# Estimates from a network trained on simulations (not calculations)

* K4YNp3O12 [#12]: ML-HSE06 estimated bandgap 2.88 eV
* K3AgF7 [#8]: ML-HSE06 estimated bandgap 1.65 eV
* Cs4HgTe3 [#38]: ML-HSEsol estimated bandgap 2.06 eV
* CaLaSrTaO6 [#7]: ML-HSE06 estimated bandgap 5.76 eV
* SrCa3Ti4O12 [#6]: an ML model of an optimally tuned hybrid with spin-orbit coupling estimated bandgap 4.12 eV
* Cr2Ti3Ge(VO4)6 [#1]: ML-HSE06 estimated bandgap 1.68 eV
* KCu2VSe4 [#40]: ML-DD-r2SCANH with spin-orbit coupling estimated bandgap 1.97 eV
* MgAl2SnO6 [#146]: ML-HSE06 estimated bandgap 5.41 eV
* Mn2GaCr3Se8 [#166]: ML-HSE06 estimated bandgap 1.00 eV
* KCd9P6I4Br9 [#164]: ML-GW (G0W0 from r2SCAN) estimated bandgap 2.55 eV
* MgTa2O5 [#29]: ML-HSE06 estimated bandgap 1.10 eV
* Cs4OCl [#15]: ML-HSE06 estimated bandgap 0.00 eV
* SrLaSnTaO4N2 [#4]: ML-HSE06 estimated bandgap 3.76 eV
* CaMgV2O4 [#166]: ML-HSE06 estimated bandgap 3.21 eV
* Al2Zr2O7 [#227]: ML-HSE06 estimated bandgap 4.16 eV
* Y3Sb5O12 [I213]: ML-HSE06 estimated bandgap 3.94 eV
* PtNb3N2 [P63/mmc]: ML-HSE06 estimated bandgap 0.00 eV
* Sr4GeSeI2 [P2/m]: ML-HSE06 estimated bandgap 0.60 eV
* LiSnSe2 [P-1]: ML-HSE06 estimated bandgap 1.80 eV
* Pd9In2Te [#123]: ML-HSE06 estimated bandgap 0.00 eV
* YAgPbCO6 [C2/c]: ML-HSE06 estimated bandgap 2.36 eV
* CeAgBr5 [#15]: ML-HSE06 estimated bandgap 1.66 eV
* Cs2PtTe2 [C2/m]: ML-HSE06 with spin-orbit coupling estimated bandgap 1.47 eV
* CaGaOP [Pca21]: ML-HSE06 estimated bandgap 2.77 eV
* Cs7KBa4Ca4F24 [#12]: ML-HSE06 estimated bandgap 8.18 eV
* Sr5La4ZnBi7 [#194]: ML-HSE06 estimated bandgap 0.00 eV
* Er2HfBi4Se11 [#166]: ML-HSE06 (remark: 4f levels left out) estimated bandgap 1.56 eV
* ZnGaON [#156]: ML-DD-RSH-CAM with spin-orbit coupling estimated bandgap 3.36 eV
* C26H20Eu2Ni4O18 [#2]: ML-HSE06 estimated bandgap 1.92 eV
* Ca3Mg2As2Se2 [#166]: ML-HSE06 estimated bandgap 2.14 eV
* K3La7Cu2Te2O19 [#218]: ML-GW (G0W0 from r2SCAN) estimated bandgap 2.18 eV
* Tm12Co4Sn3Ge5Te10Se6 [#119]: ML-HSE06 (remark: 4f levels left out) estimated bandgap 0.04 eV